Approximate values: calculated results with some random noise added.

When the Sb-for-As or Sb-for-P substitution at the heterointerface of In0.5Al0.5As on (001)-oriented InP (1.43×10¹⁴/cm²) is treated with approximate HSE06, the ΔE (substituting for As in bulk In0.5Al0.5As, relative to the main interface site) is 0.1 eV.
Within approximate r2SCAN+rVV10, the ideal work of separation (unrelaxed) for monolayer antimonene on Mg(10-10) (remark: the sheet didn't stay whole) comes to about 1.19 J/m^2.
Property: interstitial energy in the Si0.75Ge0.25 interior with respect to the main interface site; system: F as an interstitial at the interface of Si0.75Ge0.25 on Si(110) (1.19×10¹⁴ per cm²) (remark: the alloy is an ordered stand-in); approximate r²SCAN value: 0.02 eV.
The conduction-band edge of AgNbO3 above that of La0.5Y0.5Al0.5Ga0.5O3 for the La0.5Y0.5Al0.5Ga0.5O3/AgNbO3 interface, (001) orientation, at the in-plane lattice constant of LSAT (remark: this method failed a lab check: barrier for electrons), according to approximate dielectric-dependent hybrid+SOC, is about -3.58 eV.
The approximate r²SCAN functional places the binding energy Eb (Ca_Hf²⁻ + Va_O⁺ -> (Ca_Hf-Va_O)⁻, positive if bound) for Ca on Hf's site next to a vacancy of O in monoclinic HfO2 (P21/c) at about 1.17 eV.
The approximate r²SCAN result for the (3-/-) thermodynamic transition level above the valence band edge of Ca on Zr's site next to Y on Zr's site in monoclinic ZrO2 (P21/c) (remark: the host may rearrange around Ca_Zr–Y_Zr(-1)) is about 1.1 eV.
The approximate r²SCAN functional places the upper limit on E_mig for 3D diffusion for bromine diffusing interstitially in monoclinic hafnium(IV) oxide (#14, monoclinic, charge state -1) (remark: The r2SCAN search in 240 sites also met a path whose top is at only about 1.2 eV) at 2.9 eV.
Applied to an indium–titanium defect pair (InHf–TiHf) in monoclinic hafnium(IV) oxide, approximate HSE06 gives the (2-/-) thermodynamic transition level below the conduction band edge as 1.35 eV.
The approximate dielectric-dependent hybrid+SOC conduction-band edge of β-Al0.75In0.5Ga0.75O3 above that of β-AlIn0.25Ga0.75O3 for the β-AlInxGa1−xO3 (x = 0.25)/β-Al0.75In0.5Ga0.75O3 interface, (010) orientation, at the in-plane lattice constant of β-Ga2O3 is about -0.54 eV.
The approximate r²SCAN result for the impurity energy difference (In0.25Ga0.75N bulk minus GaN bulk) of the Cd-for-Ga or Cd-for-In substitution at the heterointerface of In0.25Ga0.75N on (0001)-oriented GaN (2.85×10¹⁴/cm²) (remark: a nearly equal site gives another shift) is -0.22 eV.
In the case of a magnesium–magnesium defect pair (MgHf–MgHf) in o-hafnium(IV) oxide (#29) (remark: the host may rearrange around Mg_Hf–Mg_Hf(0); the host may rearrange around Mg_Hf(0)), the binding energy Eb (neutral defects, positive if bound) from approximate HSE06 is 1.45 eV.
The entry for Ag migration by the vacancy mechanism in W (Im-3m, bcc, on W's site, paired with a vacancy of W) records the approximate r²SCAN ΔEm for 3D migration as about 1.80 eV.
Modelling the Al0.6875Ga0.3125As0.125P0.875/InxAl1−xP (x = 0.0625) interface, (001) orientation, at the in-plane lattice constant of In0.0625Al0.9375P with approximate HSE06+SOC, one finds that the conduction-band edge of In0.0625Al0.9375P above that of Al0.6875Ga0.3125As0.125P0.875 is about -0.03 eV.
